In place of calculations or measurements, all entries below give a machine-learned model's estimate of what the named method would yield. Some random noise has been added.

With exchange and correlation described by ML-predicted r2SCAN, the interface segregation energy (referenced to the dopant inside the semiconductor, negative if the best interface site attracts it) for the H_i defect at the boundary between Ge(110) and a film of ScSi (remark: an idealized interface) is -1.5 eV.
The value we adopt for the ML-predicted HSE06 binding energy of substitutional Si on the S site and the Br_S substitutional defect on neighbouring sites in zinc-blende ZnS (remark: all defects neutral) is 2.9 eV.
Evaluating the binding energy (separated minus paired, all defects neutral) for a defect pair in Ge (Fd-3m) with the Mn_Ge substitutional defect next to the Zn_Ge substitutional defect with ML-predicted HSE06 gives 0.4 eV.
Checked the ML-predicted r2SCAN segregation energy per atom (most stable interface position minus a position inside the semiconductor) for interstitial W at the boundary between Si(001) and a film of Lu5Si3 (remark: an idealized interface) and got -3.0 eV.
Density functional theory with ML-predicted r2SCAN puts the energy of segregation (dopant at the optimal interface site minus dopant in the semiconductor) for interstitial Ag at the interface of Ge(001) with an overlayer of VSi2 (CrSi2 type) (remark: an idealized interface) at -2.3 eV.
Entry for one Ta atom in an interstitial position trapped at a vacant S site in bulk 2H-WS2 (remark: all defects neutral): ML-predicted HSE06 defect-defect binding energy = about 1.9 eV.
Within ML-predicted r2SCAN+rVV10, the relaxed separation work (lower of the values for leaving the impurity on the film or on the substrate) for the Al(001)/Ti-ended aluminium diboride-type TiB2(0001) stack with a sheet density of 9.5e14 H atoms per cm² between the layers (remark: this method has passed no lab check, and failed one on pairs that react) comes to about 2.1 J/m2.
Going by ML-predicted HSE06, the complex binding energy (sum of the two neutral formation energies minus that of the neutral pair) for the Pt interstitial as a nearest neighbour of Zr at a site normally held by Ge in germanium should be about 2.64 eV.
For the N_Ge substitutional defect in the interfacial region of TiGe2/Ge(111) (remark: an idealized interface), the interface segregation energy (referenced to the dopant inside the semiconductor, negative if the best interface site attracts it) expected from ML-predicted r2SCAN is -3.1 eV.
At the ML-predicted HSE06 level, the pair stabilization energy (energy saved by combining two neutral defects into a neutral complex) for an extra Sc atom between lattice sites directly beside Re occupying one Ca site in CaF2 (Fm-3m) is about 1.3 eV.
Going by ML-predicted r2SCAN, the separation energy per unit area (after relaxation, impurity kept on the side that minimizes the energy) for Pt3Sn(111) in contact with fluorite-type CaF2(111) across an interface containing 7.9 atoms/nm² of S (remark: not checked against measurements) should be 0.2 J/m².
According to ML-predicted HSE06, the pair binding energy (energy of the isolated neutral defects minus that of the neutral pair) for the S interstitial directly beside substitutional C on the O site in Ga2O3 (C2/m) equals about 1.46 eV.
Q: What is the ML-predicted r2SCAN relaxed work of separation (impurity left on the energetically preferred surface) for a film of Ni(111) on fluorite-type BaF2(111) with 9.1 atoms of S per square nanometre at the interface (remark: not checked against measurements)? A: 0.16 J/m2.
The ML-predicted r2SCAN+rVV10 result for the work of separation of Co2Si-type Ni2Si(210) coated with W(110), with N at an areal density of 12.1 nm^-2 at the boundary (remark: this method has passed no lab check, and failed one on pairs that react) is 2.5 J/m2.
Note on Cl occupying one Si site next to a substitutional S atom in silicon: pairing energy (isolated neutral defects minus neutral pair, positive if bound) with ML-predicted HSE06 is 2.80 eV.
For the first-neighbour pair formed by one F atom in an interstitial position and Mn substituting for Ge in SiGe, ordered as zinc blende (the real alloy is random), the ML-predicted HSE06 binding energy (drop in energy from two distant neutral defects to one neutral pair) is 1.62 eV.
Our ML-predicted r2SCAN+rVV10 estimate of the relaxed film-substrate work of separation for the Ag(111)-on-Ru-ended RuSi(111) (caesium chloride structure) interface carrying 3.4e14 N atoms per square centimetre (remark: this method has passed no lab check, and failed one on pairs that react) is about 2.2 J/m².
Based on ML-predicted HSE06, the binding energy (drop in energy from two distant neutral defects to one neutral pair) for substitutional Al on the Ge site in the first coordination shell of Cr at an interstitial site in SiGe, ordered as zinc blende (the real alloy is random) is estimated at about 1.36 eV.
